Approximate values from a learned model for possibly hypothetical materials:

formula	symmetry	system	functional	formation enthalpy [eV]
AgNiS2	R-3m, #166	neutral silver vacancy defect, at the Ag-rich extreme	ML-r²SCAN	0.7